These calculated values have been blurred a little, so none is exact

Crystal & Symmetry & Case & Theory & Remark & Result \\
\hline
gallium arsenide (GaAs) & - & copper–silicon defect pair (Cu(Ga)–Si(Ga)) & approximate hybrid DFT (HSE06) & - & charge-state transition level (0/-1) referenced to the VBM -0.32 eV \\
2H-molybdenum disulfide & - & nitrogen–tantalum defect pair (N(S)–Ta(Mo)) & approximate hybrid DFT (HSE06) & - & charge-state transition level (0/-1) referenced to the VBM 0.7 eV \\
disilicon dinitride oxide (Si2N2O) & #36 & fluorine–vacancy defect pair (F(O)–Vac(N)) & approximate hybrid DFT (HSE06) & F_O–v_N(+4) may not be converged; F_O–v_N can rearrange into a lower defect; at or just beyond a band edge in HSE06 & charge-state transition level (+4/+2) referenced to the VBM -0.29 eV \\
o-hafnium oxide & #29 & titanium–vacancy defect pair (Ti(Hf)–Vac(Hf)) & approximate hybrid DFT (HSE06) & Ti_Hf–v_Hf(+2) can rearrange into a lower defect; the host may rearrange around Ti_Hf–v_Hf(+2); the host may rearrange around Ti_Hf–v_Hf(0); Ti_Hf–v_Hf can rearrange into a lower defect & charge-state transition level (+2/0) referenced to the VBM 0.79 eV \\
silicon (Si) & - & vacancy–fluorine defect pair (Vac(Si)–F(i)) & approximate hybrid DFT (HSE06) & - & charge-state transition level (+1/0) referenced to the VBM 0.24 eV \\
4H-SiC & P63mc & Sc on Si's site & approximate hybrid DFT (HSE06) & at or just beyond a band edge in HSE06 & charge-state transition level (+1/0) referenced to the VBM -0.45 eV \\
monoclinic zirconia & - & carbon–vacancy defect pair (C(O)–Vac(O)) & approximate hybrid DFT (HSE06) & - & charge-state transition level (0/-1) referenced to the VBM 3.94 eV \\
α-quartz SiO2 & P3221 & Al on Si's site next to a vacancy of O & approximate hybrid DFT (HSE06) & - & charge-state transition level (+1/-1) referenced to the VBM 3.77 eV \\
magnesium oxide (MgO) & - & lithium–lithium defect pair (Li(Mg)–Li(Mg)) & approximate hybrid DFT (HSE06) & - & charge-state transition level (-1/-2) referenced to the VBM 1.2 eV \\
aluminum nitride (AlN) & - & boron–beryllium defect pair (B(Al)–Be(Al)) & approximate hybrid DFT (HSE06) & the host may rearrange around B_Al–Be_Al(+1) & charge-state transition level (+1/0) referenced to the VBM 0.07 eV \\
hafnium silicate (HfSiO4) & #141 & silicon–vacancy defect pair (Si(Hf)–Vac(Hf)) & approximate hybrid DFT (HSE06) & the host may rearrange around Si_Hf–v_Hf(+3); the host may rearrange around Si_Hf–v_Hf(+2) & charge-state transition level (+3/+2) referenced to the VBM 0.37 eV \\
beta-silicon nitride & - & aluminum–carbon defect pair (Al(Si)–C(Si)) & approximate hybrid DFT (HSE06) & the host may rearrange around Al_Si–C_Si(+1) & charge-state transition level (+1/0) referenced to the VBM 0.42 eV \\
bixbyite yttrium oxide & - & hafnium–zirconium defect pair (Hf(Y)–Zr(Y)) & approximate hybrid DFT (HSE06) & - & charge-state transition level (0/-1) referenced to the VBM 5.25 eV \\
α-alumina & - & carbon–lanthanum defect pair (C(Al)–La(Al)) & approximate hybrid DFT (HSE06) & C_Al–La_Al(-3) has rearranged away from the named sites & charge-state transition level (-2/-3) referenced to the VBM 6.31 eV \\